These calculated values have been blurred a little, so none is exact.

When Mg on Si's site next to Sc on Si's site in 4H-SiC (P63mc) is treated with approximate r2SCAN meta-GGA, the binding energy Eb (isolated defects minus complex) for Mg(Si) (q = +1) + Sc(Si) (q = 0) ⇌ (Mg(Si)–Sc(Si)) (q = +1) is about -0.08 eV.
[approximate r2SCAN (Ansatz, unrelaxed)] The change in electron barrier height (ΔΦB,n) for the C dopant occupying void site 3, surrounded by 1 Ti and 4 Si atoms, in the film of amorphous-Ti0.50Si0.50-on-Si contact sample 2 is about 0.0 eV.
The approximate r2SCAN meta-GGA prediction for the binding energy between a solute atom and a vacancy (positive if favourable) of migration of the Zn(Au)–V(Au) pair in fcc gold is about 0.1 eV.
The approximate HSE06 hybrid DFT metastable (2+/3+) triple donor level above the valence band for a vacancy of O next to interstitial H in bixbyite In2O3 (Ia-3) is 2.36 eV.
If approximate r2SCAN meta-GGA is used for Ti(Hf)-Ba(Hf) in monoclinic hafnium(IV) oxide, the resulting (3−/2−) triple acceptor level above the valence band is about 4.3 eV.
Going by approximate HSE06 hybrid DFT, the segregation energy from bulk Si0.5Ge0.5 for interstitial F at the Si0.5Ge0.5/Si(110) interface (1.19·10¹⁴ at./cm²) (remark: the alloy is an ordered stand-in) should be 0.01 eV.
Approximate r2SCAN meta-GGA minimum segregation energy for F in Pd at 700 K: about -0.8 eV.
The approximate r2SCAN+rVV10 data give the interface separation energy for fcc Cu(100) deposited on orthorhombic CaSO4(010) (remark: this method failed a lab check: work of separation) as 0.1 J m⁻².
Result for Si0.5Ge0.5 on Ge(001) with a substitutional B impurity (Ge or Si site) at the interface (1.55·10¹⁴ at./cm²) (remark: the alloy is an ordered stand-in), approximate r2SCAN meta-GGA level, partition energy in Si0.5Ge0.5 relative to Ge: 0.2 eV.
